Estimated by a model fitted to DFT

Q: What does ML-predicted HSE06 give for a nearest-neighbor pair of Fe replacing an Al atom and F at an O site in α-Al2O3 (remark: shallow levels aren't counted)?
A: The -1/-2 level below the conduction band minimum is 0.53 eV.

Q: What does ML-r2SCAN give for interstitially diffusing Mo with charge +2 in InP (space group F-43m) (zinc-blende)?
A: The activation energy for migration is 1.21 eV.

Task: estimate the ML-estimated HSE06 result for Mg occupying one Al site directly beside Fe at a site normally held by Al in wurtzite AlN (space group P63mc) (remark: shallow levels aren't counted).
Answer: thermodynamic charge transition level (-1/-2) from the valence band 3.98 eV

Q: What does ML-predicted HSE06 give for the Fe interstitial paired with the Al_Ga substitutional defect at nearest-neighbour distance in wurtzite GaN (remark: shallow levels aren't counted)?
A: The energy of the +3/+2 transition above the valence band top is 0.13 eV.

Task: estimate the ML-estimated HSE06 result for In substituting for Si next to Sn on the C site in 4H-SiC (remark: shallow levels aren't counted).
Answer: +1/0 charge-state transition energy above the VBM 0.9 eV

Task: estimate the ML-predicted HSE06 result for Ni_La–V_La pair carrying total charge +4 in hexagonal La2O3.
Answer: kinetic barrier to long-range diffusion 2.1 eV

Task: estimate the ML-HSE06 result for magnesium in place of one hafnium atom beside substitutional lithium on the hafnium sublattice in m-HfO2 (remark: shallow levels aren't counted).
Answer: position of the -3/-5 level above the VBM 2.49 eV

Q: What does surrogate HSE06 give for interstitial F next to interstitial Fe in c-Si?
A: The binding energy (positive if they attract) (F_i(+1) + Fe_i(+1) → F_i–Fe_i(+2)) is -0.18 eV.